Machine-learning estimates, not calculations

formula  method  remark  work of separation [J m⁻²]
trigonal Sc<sub>2</sub>C(01-11)/monoclinic TaSe<sub>3</sub>(001)  surrogate r2SCAN+rVV10  -  2.05
La(001) on La-ended La2SiO5(010) (X1 oxyorthosilicate structure)  surrogate r2SCAN+rVV10  this method failed a lab check: a work of adhesion's change between two substrates  1.31
Pmmn Cu3Al(001) on P63/mmc Zr3Al3C5(0001)  surrogate r2SCAN+rVV10  -  2.68
P213 PtAl(100) on P-1 Ca2V2O7(100)  surrogate r2SCAN+rVV10  this method failed a lab check: work of separation  1.32
P63/mmc Mg(0001) on P42/nmc HfO2(101)  surrogate r2SCAN+rVV10  this method failed a lab check: work of separation  0.84
I41md NbAs(001) on P42/mnm MgF2(100)  surrogate r2SCAN+rVV10  this method failed a lab check: work of separation  0.82
Rh(111)/MoO<sub>2</sub>(100) (tugarinovite type) interface  surrogate r2SCAN+rVV10  this method has passed no lab check, and failed one on pairs that react  2.14
body-centered tetragonal In(101)/tetragonal Sr<sub>2</sub>Nb<sub>5</sub>O<sub>9</sub>(001)  surrogate r2SCAN+rVV10  -  0.91
C15 NdPt<sub>2</sub>(110)/orthorhombic Bi<sub>2</sub>SiO<sub>5</sub>(100)  surrogate r2SCAN+rVV10  this method failed a lab check: work of separation  2.45
cubic Cs<sub>2</sub>TeBr<sub>6</sub>(111)/tetragonal TeO<sub>2</sub>(110)  surrogate r2SCAN+rVV10  -  0.2
P63/mmc Ti(10-10) on Pbcn Mo2C(111)  surrogate r2SCAN+rVV10  -  5.21
cubic CoGa(110)/trigonal Ta<sub>2</sub>C(01-11)  surrogate r2SCAN+rVV10  -  3.44
Fm-3m Au(110) on Fm-3m ScB12(110)  surrogate r2SCAN+rVV10  -  3.12
tetragonal CuAu(110)/orthorhombic RuGa<sub>2</sub>(111)  surrogate r2SCAN+rVV10  this method failed a lab check: work of separation  2.56
orthorhombic PtGe<sub>2</sub>(010)/tetragonal Y<sub>2</sub>BiO<sub>2</sub>(103)  surrogate r2SCAN+rVV10  -  1.17
monoclinic TaSb<sub>2</sub>(001)/orthorhombic Na<sub>2</sub>PtO<sub>2</sub>(001)  surrogate r2SCAN+rVV10  this method failed a lab check: work of separation  1.03